Rough figures, taken from calculations and perturbed at random.

The approximate HSE06 data give the (−2/0) CTL below the CBM for a N substitutional on O complexed with a Si substitutional on Sc in cubic scandium sesquioxide as about 0.3 eV.
In approximate HSE06, the (+2/+3) CTL below the CBM associated with a vacancy of Si next to interstitial O in β-Si3N4 (P63/m) (remark: v_Si–O_i(+2) can rearrange into a lower defect; v_Si–O_i can rearrange into a lower defect) is about 5.3 eV.
Property: (0/+1) CTL below the CBM; system: an Al substitutional on Zr complexed with a F substitutional on O in HfZrO4 (hafnium zirconate) (Pc, monoclinic, ordered alloy); approximate HSE06 value: 5.10 eV.
Note on an Y substitutional on Ge in α-quartz germanium(IV) oxide (remark: Y_Ge can rearrange into a lower defect): (−1/0) CTL below the CBM with approximate HSE06 is 3.9 eV.
Approximate HSE06 | Ge on Al's site next to Hf on Al's site in α-Al2O3 (R-3c) | (−1/0) CTL below the CBM | about 1.11 eV
